Estimated by a model fitted to DFT

| Formula | Space group | System | Theory | Result |
|---|---|---|---|---|
| HfO2 | Pca21 | La on Hf's site next to Lu on Hf's site | ML-HSE06 | energy lowering upon pairing, La_Hf(+1) + Lu_Hf(0) → La_Hf–Lu_Hf(+1) 0.79 eV |
| β-Si3N4 | - | nearest-neighbor pair of a Lu atom occupying a Si site and Al on the Si site | surrogate HSE06 | binding energy (Fermi level at the valence band's top) 0.49 eV |
| bulk 2H-MoS2 | - | Ge_Mo-N_S pair | ML-HSE06 | energy released by the reaction Ge_Mo(-1) + N_S(-1) → Ge_Mo–N_S(-2) -0.3 eV |
| wurtzite GaN | - | missing Ga atom next to an extra, interstitial Cl atom | estimated HSE06 | fixed-charge binding energy (q = 0) 3.55 eV |